Within ML-r2SCAN+rVV10, hexagonal NiSb(0001) covered by cubic NiSi2(111), coincidence cell 4 (remark: this method failed a lab check) is found to have a separation work of 3.2 J m-2. Within ML-r2SCAN+rVV10, P6/mmm TaB2(10-11) on Fd-3m Ge(110), fit 3 (remark: this method failed a lab check) is found to have a separation work of 1.8 J m-2. Within ML-r2SCAN+rVV10, hexagonal Ti2AlC(0001) covered by orthorhombic Mo2C(101) (remark: this method failed a lab check) is found to have a separation work of 4.7 J m-2. Within ML-r2SCAN+rVV10, P21/m ZrS3(001) on P21/c ZrO2(110), fit 2 (remark: this method failed a lab check) is found to have a separation work of 0.5 J m-2. rhombohedral Sb2Te3(0001) covered by cubic Y2Ti2O7(110) was studied in ML-r2SCAN+rVV10 (remark: this method failed a lab check), where its separation work equals 0.3 J m-2. Within ML-r2SCAN+rVV10, orthorhombic BaGeO3(001) covered by tetragonal YSi2(001) (remark: this method failed a lab check) is found to have a separation work of 0.7 J m-2. hexagonal V2AlC(0001) covered by orthorhombic NbB(010) was studied in ML-r2SCAN+rVV10 (remark: this method failed a lab check), where its separation work equals 5.0 J m-2. cubic Ca3BiN(110) covered by cubic Ag(111) was studied in ML-r2SCAN+rVV10 (remark: this method failed a lab check), where its separation work equals 0.9 J m-2.